Crystal & Space group & Functional & Result \\
\hline
CoGa$_4$ & I4/m & ML-r²SCAN & ω$_p$ 5.49 eV \\
Zn5CN2 & P1 & ML-r²SCAN & ω$_p$ 2.09 eV \\
MgN$_4$Ti$_3$ & Cmmm & ML-r²SCAN, from the Fermi surface & mean free-carrier plasma frequency ω$_{pl}$ 5.15 eV \\
Ta4MoAs4 & I4/m & ML-r²SCAN & ω$_p$ 2.66 eV \\
Ag$_2$Si$_2$Sn & P4/nmm & ML-r²SCAN & ω$_p$ 5.92 eV \\
Ti6GaSn2 & I23 & ML-r²SCAN & ω$_p$ 1.75 eV \\
Nb$_3$OTi & P4/nmm & ML-r²SCAN & ω$_p$ 4.74 eV \\
Fe$_3$Ir$_{16}$La$_{16}$Rh$_2$Ti$_3$ & Fm-3m & ML-r²SCAN & ω$_p$ 2.05 eV \\
OsW5C6 & P312 & ML-r²SCAN & ω$_p$ 3.19 eV \\
Pt$_2$RhZn & Cmmm & ML-r²SCAN & ω$_p$ 7.14 eV \\
Mg2Ni6SnIr3 & Pmma & ML-r²SCAN & ω$_p$ 3.28 eV \\
As$_4$Ca$_2$PdPt$_3$ & Pm & ML-r²SCAN & ω$_p$ 3.66 eV \\
Cr$_6$Ge$_5$HfPt & Pm & ML-r²SCAN & ω$_p$ 1.54 eV \\
AgMn$_3$Pt$_4$ & P4/mmm & ML-r²SCAN & ω$_p$ 4.33 eV \\
Ca$_3$NPt & Pnma & ML-r²SCAN & ω$_p$ 2.69 eV \\
InGaSe & C222 & ML-r²SCAN+rVV10 & ω$_p$ 2.57 eV \\
Ba9Gd2Cd4P12Ru6 & Pmmn & ML-r²SCAN & ω$_p$ 2.08 eV \\
ZrTaAs2 & P-3m1 & ML-r²SCAN & ω$_p$ 4.01 eV \\
CaCuZnGa2 & I-4m2 & ML-r²SCAN & ω$_p$ 6.49 eV \\
AgAsMnSr & P4/nmm & ML-r²SCAN & ω$_p$ 2.10 eV \\
Bi$_2$Cd$_6$Fe & P-62m & ML-r²SCAN+rVV10 & ω$_p$ 3.22 eV \\
RuSc$_4$Zn$_3$ & P4/mmm & ML-r²SCAN & ω$_p$ 4.13 eV \\
Cr$_2$MnV & F-43m & ML-r²SCAN & ω$_p$ 2.93 eV \\
Cu$_8$Ga$_{15}$Pt$_6$V$_4$ & P2/m & ML-r²SCAN & ω$_p$ 2.63 eV \\